Predictions of a model fitted to DFT for materials that may not exist.

[ML-r2SCAN] BaB2Sb2O7 (R32): largest longitudinal e = 0.10 C/m²